Approximate values from a learned model for materials that may not exist:

amorphous silicon-arsenic-phosphorus-selenium (17 at.% Si, 35 at.% As, 27 at.% P and 21 at.% Se) by ML-r2SCAN with HSE06's shift (remark: a learned potential made the glass; this method failed a lab check) => predicted Tauc gap 1.3 eV
TaN(110)/1L MoSSe (S side down) junction by ML-r2SCAN+rVV10 => unrelaxed work of separation 1.8 J/m²
Td-WTe2/1L HfS2 junction by ML-r2SCAN+rVV10 => unrelaxed work of separation 0.3 J/m²
a-Hf16.5Zr11.5In7.9O56.4N7.7 by ML-r2SCAN+rVV10 (remark: a learned potential made the glass) => Young's modulus 137 GPa
C12H12MgI2P6 [P-1], (010) surface, from the bulk band edges by ML-r2SCAN+rVV10 => ionization energy 5.4 eV
Sr2Au3Sn5 [Cmc21, no. 36] by ML-r2SCAN+rVV10 => bulk modulus 65 GPa
RuAs2 [Fm-3m, no. 225] by ML-r2SCAN => plasma frequency 4.7 eV
Y6RuO12 [R-3, no. 148] by ML-r2SCAN (remark: without LO-TO splitting) => top optical phonon 686 cm-1
Rh4In3Al [P2/m], (001) surface by ML-r2SCAN => adsorption energy of H by r2SCAN -0.4 eV
Nb9Bi2Te6(010) surface [P-1, no. 2] by ML-r2SCAN+rVV10 => surface energy 0.5 J/m2
amorphous tin-selenium (9 at.% Sn and 91 at.% Se) by ML-r2SCAN (remark: a learned potential made the glass) => static dielectric constant 9
ordered Ba0.5Sr0.5La2O4 [Cmce, no. 64] by ML-r2SCAN+U and HSE06 => static permittivity 30
Cu5NiF12 [P63/mmc, no. 194] by ML-r2SCAN+U => mean electron mass 8 m_e
Nd11As8S8(100) surface [P-4, no. 81] by ML-RPBE => adsorption energy of C by RPBE 3.9 eV
Mg3AsTe3(11-20) surface [P63/m, no. 176] by ML-r2SCAN => work function 4.7 eV
Zn6Cd2SeS7 [P-4m2], (001) surface by ML-r2SCAN => ionization energy 5.8 eV